According to ML-HSE06, the (111) surface of Ba2MgCrO6 (Fm-3m) (from the bulk band edges) has an ionization potential of 4.66 eV.
At the ML-r²SCAN+rVV10 level, a (001)-oriented surface of CuS₄N₂H₄Cl₂ (C2/m) (from the bulk band edges) shows an ionization potential of 6.01 eV.
According to ML-HSE06, a (11-2)-oriented surface of CsH₂Br₃ (C2/c) (from the bulk band edges) has an ionization potential of 7.27 eV.
At the ML-r²SCAN+rVV10 level, a (110)-oriented surface of Fe₂Se₉ (C2/c) (from the bulk band edges) shows an ionization potential of 5.24 eV.
According to ML-r²SCAN, a (110)-oriented surface of CuMg₂AlTe₄ (Pmn2₁) (from the bulk band edges) has an ionization potential of 5.29 eV.
At the ML-r²SCAN level, a (110)-oriented surface of ZrGeO₄ (I4₁/a) (from the bulk band edges) shows an ionization potential of 7.86 eV.
At the ML-HSE06 level, the (100) surface of Ca3Y3In5S3O12 (Cm) (from the bulk band edges) shows an ionization potential of 5.85 eV.
According to ML-r²SCAN, a (10-14)-oriented surface of Rb₃(CO₃)F (R-3c) (from the bulk band edges) has an ionization potential of 3.62 eV.
At the ML-HSE06 level, a (110)-oriented surface of scheelite-type NaReO₄ (from the bulk band edges) shows an ionization potential of 9.09 eV.
At the ML-r²SCAN+rVV10 level, a (001)-oriented surface of ZnGeSb₂ (I-42d) (from the bulk band edges) shows an ionization potential of 4.59 eV.
According to ML-r²SCAN, a (111)-oriented surface of C₁₅H₂₂O₂ (P-43m) (from the bulk band edges) has an ionization potential of 5.54 eV.
At the ML-r²SCAN level, a (110)-oriented surface of NaCdNbO₄ (P4₃22) (from the bulk band edges) shows an ionization potential of 6.00 eV.
According to ML-r²SCAN, the (100) surface of Ta2O5 (C2/c) (from the bulk band edges) has an ionization potential of 8.17 eV.
At the ML-HSE06 level, the (01-12) surface of RhGaF6 (R-3) (from the bulk band edges) shows an ionization potential of 10.29 eV.
At the ML-HSE06 level, a (100)-oriented surface of SrAgAsS₃ (P2₁3) (from the bulk band edges) shows an ionization potential of 6.02 eV.
According to ML-r²SCAN, a (111)-oriented surface of CaZnO₂ (Cmmm) (from the bulk band edges) has an ionization potential of 4.77 eV.